Learned estimates of DFT results for real and hypothetical materials (not calculations).

With ML-HSE06, we obtain for GaRh<sub>12</sub>B<sub>6</sub> [Im-3] a predicted E<sub>gap</sub> of 0.00 eV.

Calculations on Ag<sub>5</sub>Cu<sub>2</sub>Mn<sub>3</sub>K<sub>10</sub>Cl<sub>25</sub> [C2/c] with ML-HSE06 yield a predicted E<sub>gap</sub> of 1.36 eV.